ML estimates for real and hypothetical materials (not calculations)

Q: What does ML-r2SCAN with HSE06 band edges give for H at an interstitial site (H_i) in O6 Rh1 Sr2 Ta1 (I4/m, no. 87) (remark: further charges may be stable)?
A: The (+/0) level's depth below the conduction band minimum is 0.55 eV.

Task: estimate the ML-r²SCAN result for Au2 Ga1 Ru5 (Pbam, no. 55).
Answer: mass per unit volume 13.9 g/cm³

Task: estimate the ML-r²SCAN result for Al4 Co1 Ge2 Mo2 (I4/mmm, no. 139).
Answer: interband contribution to ε2 at 0.75 eV 24.3

Q: What does ML-r2SCAN+rVV10 give for As2 O2 Se1 (P21/c, no. 14)?
A: The highest zone-center longitudinal optical phonon frequency is 715 cm⁻¹.